{"compound": "Ba2PdZn3Ga4", "space_group": "P-4m2", "method": "ML-r2SCAN", "position of the lowest plasmon resonance [eV]": 11}
{"compound": "La4CoBi2", "space_group": "I4/mmm", "method": "ML-r²SCAN+rVV10", "position of the lowest plasmon resonance [eV]": 11}
{"compound": "monoclinic Zr₈SbP₃Se₄", "space_group": "#8", "method": "ML-r²SCAN+rVV10", "position of the lowest plasmon resonance [eV]": 19}
{"compound": "orthorhombic Sc₃GeC", "space_group": "#63", "method": "ML-r2SCAN", "position of the lowest plasmon resonance [eV]": 15}
{"compound": "hexagonal PdOsBiCoFe₄", "space_group": "#189", "method": "ML-r2SCAN", "position of the lowest plasmon resonance [eV]": 17}
{"compound": "Ca2Ru4Al3As", "space_group": "Amm2", "method": "ML-r2SCAN", "position of the lowest plasmon resonance [eV]": 16}
{"compound": "tetragonal Ti₃Ir₄MgSr₂", "space_group": "#115", "method": "ML-r2SCAN", "position of the lowest plasmon resonance [eV]": 12}
{"compound": "monoclinic Y₆Sr₂OAl₃", "space_group": "#6", "method": "ML-r2SCAN", "position of the lowest plasmon resonance [eV]": 12}
{"compound": "tetragonal CuY₂O₂", "space_group": "#139", "method": "ML-r2SCAN", "position of the lowest plasmon resonance [eV]": 2}
{"compound": "Y3Mn4Al2Cd6Ir5", "space_group": "P-4m2", "method": "ML-r2SCAN", "position of the lowest plasmon resonance [eV]": 13}
{"compound": "trigonal Au₂CuPd₂Mg", "space_group": "#164", "method": "ML-r2SCAN", "position of the lowest plasmon resonance [eV]": 16}
{"compound": "tetragonal Ga₂AuSr₅", "space_group": "#140", "method": "ML-r2SCAN", "position of the lowest plasmon resonance [eV]": 9}
{"compound": "tetragonal Ga₄AgCu₃Ca₂", "space_group": "#115", "method": "ML-r2SCAN", "position of the lowest plasmon resonance [eV]": 12}
{"compound": "monoclinic LaIn₂Ir₈", "space_group": "#12", "method": "ML-r2SCAN", "position of the lowest plasmon resonance [eV]": 16}
{"compound": "tetragonal Pd₉CrTe₂", "space_group": "#123", "method": "ML-r2SCAN", "position of the lowest plasmon resonance [eV]": 15}
{"compound": "orthorhombic Al₅PdCa₆", "space_group": "#65", "method": "ML-r2SCAN", "position of the lowest plasmon resonance [eV]": 12}
{"compound": "orthorhombic Ru₄Ba₂Si₃As", "space_group": "#38", "method": "ML-r2SCAN", "position of the lowest plasmon resonance [eV]": 14}
{"compound": "TiAlAgZn", "space_group": "F-43m", "method": "ML-r2SCAN", "position of the lowest plasmon resonance [eV]": 14}
{"compound": "HfFePtZn", "space_group": "P-6m2", "method": "ML-r2SCAN", "position of the lowest plasmon resonance [eV]": 14}
{"compound": "tetragonal SnRu₂DyP", "space_group": "#129", "method": "ML-r2SCAN", "position of the lowest plasmon resonance [eV]": 18}
{"compound": "Na4B5C5", "space_group": "Cm", "method": "ML-r2SCAN", "position of the lowest plasmon resonance [eV]": 2}
{"compound": "monoclinic Sn₄Pd₂La₃", "space_group": "#12", "method": "ML-r2SCAN", "position of the lowest plasmon resonance [eV]": 12}
{"compound": "rhombohedral Pd₈Ni₁₄CdMn₇", "space_group": "#166", "method": "ML-r2SCAN", "position of the lowest plasmon resonance [eV]": 10}
{"compound": "monoclinic CoP", "space_group": "#6", "method": "ML-r2SCAN", "position of the lowest plasmon resonance [eV]": 23}